amorphous Sm2O3 deposited on GaAs by ML-r2SCAN with hybrid band edges (remark: a learned potential made the glass; this method failed a lab check; 4f levels left out) => electron tunneling barrier 1.56 eV
amorphous Al2Ca2O5 deposited on WS2 monolayer by ML-r2SCAN with hybrid band edges (remark: a learned potential made the glass; this method failed a lab check) => electron tunneling barrier 2.97 eV
amorphous Ti0.8Lu0.2O1.9 deposited on GaN by ML-r2SCAN with hybrid band edges (remark: a learned potential made the glass; this method failed a lab check) => electron tunneling barrier 0.71 eV
amorphous Hf0.5Zr0.5O1.45N0.36 deposited on GaN by ML-r2SCAN with hybrid band edges (remark: a learned potential made the glass; this method failed a lab check) => electron tunneling barrier 1.01 eV
amorphous Pr0.8Sn0.2O1.6 deposited on GaN by ML-r2SCAN with hybrid band edges (remark: a learned potential made the glass; this method failed a lab check; 4f levels left out) => electron tunneling barrier 0.79 eV
amorphous Sc0.5Y0.5O1.29N0.14 deposited on GaN by ML-r2SCAN with hybrid band edges (remark: a learned potential made the glass; this method failed a lab check) => electron tunneling barrier 1.44 eV
amorphous Zr0.7Si0.3S2 deposited on Si by ML-r2SCAN with hybrid band edges (remark: a learned potential made the glass; this method failed a lab check) => electron tunneling barrier 0.95 eV
amorphous Al0.7Ge0.3O1.65 deposited on WS2 monolayer by ML-r2SCAN with hybrid band edges (remark: a learned potential made the glass; this method failed a lab check) => electron tunneling barrier 1.03 eV
amorphous Si0.9Ba0.1O1.9 deposited on InP by ML-r2SCAN with hybrid band edges (remark: a learned potential made the glass; this method failed a lab check) => electron tunneling barrier 3.96 eV
amorphous Ge0.8Ta0.2O2.1 deposited on MoS2 monolayer by ML-r2SCAN with hybrid band edges (remark: a learned potential made the glass; this method failed a lab check) => electron tunneling barrier 1.07 eV
amorphous Ge0.5Dy0.5O1.07N0.12 deposited on 4H-SiC by ML-r2SCAN with hybrid band edges (remark: a learned potential made the glass; this method failed a lab check; 4f levels left out) => electron tunneling barrier -0.03 eV
amorphous Lu0.6Mg0.4O0.95N0.24 deposited on 4H-SiC by ML-r2SCAN with hybrid band edges (remark: a learned potential made the glass; this method failed a lab check) => electron tunneling barrier -0.25 eV